Estimated by a model fitted to DFT

compound	functional	remark	ideal work of separation [J m⁻²]
P42/mnm CoF2(100) on Fm-3m ScN(100)	surrogate r2SCAN+rVV10	-	1.65
MgSe<sub>2</sub>(100) [Pa-3] with a ScB<sub>2</sub>(10-11) [P6/mmm] overlayer	surrogate r2SCAN+rVV10	this method failed a lab check: work of separation	2.05
Ti<sub>5</sub>Si<sub>3</sub>(10-10) [P6<sub>3</sub>/mcm] with a Ta<sub>6</sub>S(10-1) [C2/c] overlayer	surrogate r2SCAN+rVV10	-	4.28
FeNi(001) [P4/mmm] with a TaP(001) [I4<sub>1</sub>md] overlayer	surrogate r2SCAN+rVV10	-	4.38
MoO<sub>3</sub>(100) [Pnma] with a LaSn<sub>3</sub>(100) [Pm-3m] overlayer	surrogate r2SCAN+rVV10	this method failed a lab check: work of separation	2.14
Ca<sub>3</sub>SiO(100) [Pnma] with a MoP(10-10) [P-6m2] overlayer	surrogate r2SCAN+rVV10	this method failed a lab check: work of separation	1.74
Cu(111) on NbC(001) (rock salt structure)	surrogate r2SCAN+rVV10	this method has passed no lab check, and failed one on pairs that react	2.39
TaSi<sub>2</sub>(0001) [P6<sub>4</sub>22] with a Pd<sub>2</sub>Ge(10-10) [P-62m] overlayer	surrogate r2SCAN+rVV10	-	3.47
PtP<sub>2</sub>(110) [Pa-3] with a Ni(100) [Fm-3m] overlayer	surrogate r2SCAN+rVV10	this method failed a lab check: work of separation	3.8
Ti<sub>5</sub>Te<sub>4</sub>(100) [I4/m] with a ZrGe(001) [Pnma] overlayer	surrogate r2SCAN+rVV10	-	1.05
Ba(110) on V-ended SrVO3(001) (cubic perovskite structure)	surrogate r2SCAN+rVV10	this method has passed no lab check, and failed one on pairs that react	2.14
Ba(110)–SiC(10−10) (4H type) interface	surrogate r2SCAN+rVV10	this method failed its lab check	2.31
V(100) [Im-3m] with a Ru(10-10) [P6<sub>3</sub>/mmc] overlayer	surrogate r2SCAN+rVV10	-	5.69
SrCaSn(100) [Pnma] with a Ta<sub>2</sub>GaC(0001) [P6<sub>3</sub>/mmc] overlayer	surrogate r2SCAN+rVV10	this method failed a lab check: work of separation	1.71
Ag(001) on Sr-ended SrSnO3(010) (orthorhombic perovskite structure)	surrogate r2SCAN+rVV10	this method failed a lab check: a work of adhesion's change between two substrates	0.84
P63/mmc Zn(0001) on P63/mmc SrAgP(0001)	surrogate r2SCAN+rVV10	this method failed a lab check: work of separation	1.12